Estimates, from a fitted model

Columns: ML-estimated Poisson's ratio σ; ML-estimated Vickers hardness H_V [GPa]; ML-estimated Debye temperature [kelvin]; ML-estimated atomic volume [Å³/atom]
B8Cr5: 0.19 21.3 918 8.0
Sr2SiS4: 0.29 2.47 274 24
ZnTe0.3S0.7: 0.30 1.93 293 22
K2Ge2O5: 0.27 3.58 341 16.3
Sn0.94Pb0.06I2: 0.29 0.461 115 39
Nb3RuC2: 0.27 9.0 507 12.8
Al0.8Co6.26Fe0.06W0.88: 0.29 4.63 455 11.5
ReTeAs2: 0.29 3.66 191 22
Tl3Ag4Bi: 0.39 1.21 121 23
Sc0.1Ca0.9: 0.30 0.501 230 42
Hf0.3Nb0.7C0.964: 0.21 23.2 690 11.4
Ti2Mn3Ge2N3 (Fm-3m): 0.25 8.2 495 11.5
La0.71Ho2.29NbO7: 0.27 8.5 434 13.5
Cr2GeRh (P63/mmc): 0.30 6.3 388 13.3
Ce2FeNi9: 0.31 5.3 355 13.7
Ti2V1.51Ta0.49C3N (Fm-3m): 0.20 28.2 805 9.9